Surrogate-model predictions (not first-principles results):

Task: estimate the ML-DFT-r2SCAN result for Cu2NiAl in I4/mmm.
Answer: K 173 GPa

Task: estimate the ML-r²SCAN+rVV10 result for Os4H12N2S2Zn in C2/c.
Answer: predicted min. direct gap 1.69 eV

Task: estimate the ML-r²SCAN shifted to the HSE06 gap result for NdCsB₂Te₄Se in P2₁/c, monoclinic.
Answer: static refractive index n(0) 2.55

Q: What does ML-r²SCAN+U and HSE06 give for MnMgSrF₆ in P312, trigonal?
A: The optical birefringence is 0.013.

Task: estimate the ML-r²SCAN+rVV10 shifted to the HSE06 gap result for Ca₇SeCl₁₂ in R-3, rhombohedral.
Answer: η_max of an ideal 0.5 μm thick solar cell (direct transitions only) 0.0 %

Q: What does ML-DFT-r2SCAN give for CeSi₆S₈ in R-3, rhombohedral?
A: The ν is 0.235.

Task: estimate the ML-r²SCAN+rVV10 result for Fm-3m ScAs(100) on I4/mmm Bi2O2Se(103).
Answer: minimum interfacial distance 2.05 Å

Task: estimate the ML-DFT-r2SCAN result for TiFe₃Na₄S₈ in Cmmm, orthorhombic.
Answer: electron spin polarisation at εF -34 %

Q: What does ML-DFT-r2SCAN give for Pd₂CuGa₉La₃ in Pm-3m, cubic?
A: The percentage of solar radiation absorbed by an opaque slab is 35.7 %.

Task: estimate the ML-r²SCAN+rVV10 result for Bi₃V₄Se in Cmmm, orthorhombic.
Answer: cohesive energy (E_coh) 3.90 eV atom⁻¹

Q: What does ML-DFT-r2SCAN give for Zn₄CaO₅ in I-4, tetragonal?
A: The Debye temperature (ΘD) is 331 K.

Q: What does ML-r²SCAN+U give for NiSrTeO₆ in P312, trigonal?
A: The mh* along c is 7.6 m_0.

Task: estimate the ML-DFT-r2SCAN result for Fe₂Li₃O₄ in Fdd2, orthorhombic.
Answer: magnon band width 91 meV

Q: What does ML-DFT-r2SCAN give for Pd8GaSr2 in Immm?
A: The lightness (L*) is 79.0.

Task: estimate the ML-DFT-r2SCAN result for Cr₃Ca in P6₃/mmc, hexagonal.
Answer: fraction of daylight transmitted by a 10-nm-thick film 30.3 %

Task: estimate the ML-DFT-r2SCAN result for ReCaO₃ in Pnma, orthorhombic (at a temperature of 300 K).
Answer: median group velocity vg of the heat carriers 3.02 km s⁻¹

Task: estimate the ML-r²SCAN+U result for Co₃CaCl₄F₄ in Pmn2₁, orthorhombic.
Answer: Young's modulus of elasticity 47.8 GPa

Q: What does ML-r²SCAN+U give for Ca₅MgCo₄C₁₄O₄₀ in P1, triclinic?
A: The spontaneous magnetization is 0.053 T.

Q: What does ML-r²SCAN shifted to the HSE06 gap give for KCaMnH8 in I-4?
A: The νd is 28.6.

Q: What does ML-DFT-r2SCAN give for AgGaPd₂Ca₄ in R-3m, rhombohedral?
A: The small-sphere absorption in water over the 400–700 nm range is 44.8 μm²/μm³.

Task: estimate the ML-DFT-r2SCAN result for LaAu2GaGe in P4/nmm.
Answer: small-sphere absorption in water over the 700–1350 nm range 7.50 μm²/μm³

Task: estimate the ML-DFT-r2SCAN result for Rh₇IrGa₂Sc₉ in P2/m, monoclinic.
Answer: fraction of daylight transmitted by a 10-nm-thick film 44.8 %

Task: estimate the ML-r²SCAN+U result for HfAlSbO₆ in P4₂nm, tetragonal.
Answer: me* in the ab plane 0.66 m_0

Q: What does ML-r²SCAN shifted to the HSE06 gap give for Sr2PN3 in P-1?
A: The η_max of an ideal 0.5 μm thick solar cell (direct transitions only) is 0.5 %.

Task: estimate the ML-DFT-r2SCAN result for Mn3Al2Ge in P63/mmc.
Answer: lightness (L*) 78.3

Q: What does ML-r²SCAN+rVV10 give for PdSbSe₄ in C2/m, monoclinic?
A: The longitudinal elastic wave velocity (vl) is 3.14 km s⁻¹.

Task: estimate the ML-DFT-r2SCAN result for AgIn₃ in Pm-3m, cubic.
Answer: total density of states (TDOS) at EF 0.394 per eV per atom

Q: What does ML-DFT-r2SCAN give for the (120) face of BeCu₂SiTe₄ in Pmn2₁, orthorhombic?
A: The direction-averaged surface stress (tensile positive) is 0.29 N/m.

Q: What does ML-r²SCAN+rVV10 give for Sr₄TeS₃ in I4/mmm, tetragonal?
A: The sound velocity vT (shear mode) is 2.81 km s⁻¹.

Q: What does ML-DFT-r2SCAN give for Rh₃BaAs₃ in P6₃/m, hexagonal?
A: The rms Fermi velocity ⟨v_F²⟩^(1/2) is 3.38 ×10⁵ m/s.

Q: What does ML-r²SCAN with spin–orbit coupling give for VAlSr₂O₆ in C2/m, monoclinic?
A: The spin splitting of the conduction band is 0.0 meV.

Task: estimate the ML-DFT-r2SCAN result for YNi2Sb2 in P4/nmm.
Answer: small-sphere absorption in water over the 700–1350 nm range 6.44 μm²/μm³